Surrogate-model predictions

## fluorite-type PtIn2(110) grown on tetragonal pentaniobium trisilicide (110)
estimated r2SCAN+rVV10 results
work of separation: 2.91 J/m²

## Pm-3m SrHg(100) on P-4m2 InGaSb2(001) [zincblende (100)]
estimated r2SCAN+rVV10 results
remark: this method failed a lab check: work of separation
work of separation: 1.52 J/m²